Estimates for ideal, clean interfaces

formula & functional & remark & work of separation [J/m²] \\
\hline
Mg (0001)/TiSi (001) interface & ML-r2SCAN+rVV10 & this method has passed no lab check, and failed one on pairs that react & 1.65 \\
tetragonal MoSi$_2$ (101) on top of CrB-type NiB (110) & ML-r2SCAN+rVV10 & - & 3.39 \\
Co (0001)/Ti-ended Ti$_3$AlC$_2$ (0001) interface & ML-r2SCAN+rVV10 & this method has passed no lab check, and failed one on pairs that react & 4.84 \\
hexagonal LaCu$_2$ (10$\bar{1}$1) on top of tetragonal Nb$_4$N$_5$ (100) & ML-r2SCAN+rVV10 & - & 2.36 \\
AlSb (110)/BaNiO₃ (10-10) & ML-r2SCAN+rVV10 & - & 0.42 \\
α-Ta (100) on top of tetragonal Y$_2$BiO$_2$ (001) & ML-r2SCAN+rVV10 & - & 2.9 \\
α2-Ti$_3$Al (0001) on top of orthorhombic Ge$_2$ON$_2$ (100) & ML-r2SCAN+rVV10 & this method failed a lab check: work of separation & 4.07 \\
NaTl-type LiGa (111) on top of tetragonal Dy$_2$O$_2$Te (103) & ML-r2SCAN+rVV10 & this method failed a lab check: work of separation & 0.88 \\
rutile RuO$_2$ (100) on top of cubic ZrRh$_3$ (110) & ML-r2SCAN+rVV10 & - & 3.37 \\
TiAl (101)/bixbyite-type In$_2$O$_3$ (110) interface & ML-r2SCAN+rVV10 & this method failed a lab check: a work of adhesion's change between two substrates & 2.96 \\
C15 YRh$_2$ (111) on top of tetragonal MgF$_2$ (101) & ML-r2SCAN+rVV10 & this method failed a lab check: work of separation & 1.1 \\
body-centered tetragonal In (101) on top of cubic YSb (100) & ML-r2SCAN+rVV10 & - & 0.81 \\